Approximate values: calculated results with some random noise added.

Modelling S(O)–Li(i) in β-gallium oxide (#12) (remark: S_O–Li_i(+5) may not be converged; S_O(+4) may not be converged; the host may rearrange around S_O(+4)) with approximate HSE06, one finds that the association energy (positive means attraction) for (S(O)-Li(i))^{5+} from S(O)^{4+} + Li(i)^{+} is -1.09 eV.
The approximate HSE06 prediction for the site energy when replacing gallium in the interior of Al0.5Ga0.5As, with the main interface site taken as zero of germanium sitting on aluminum or gallium sites where the Al0.5Ga0.5As layer meets the underlying GaAs(001) (areal density 1.56 × 10¹⁴ cm⁻²) is -0.02 eV.
For a vertical WTeS/MoSTe heterostructure of monolayers, the conduction band offset (WTeS relative to MoSTe) at the approximate r²SCAN+rVV10 with HSE06 band edges level of theory is -1.31 eV.
If approximate HSE06 is used for boron sitting on aluminum or gallium sites where the Al0.25Ga0.75As layer meets the underlying GaAs(001) (areal density 1.56 × 10¹⁴ cm⁻²), the resulting energy to move the dopant from the main interface site to the Ga site in the third atomic layer of GaAs is 0.1 eV.
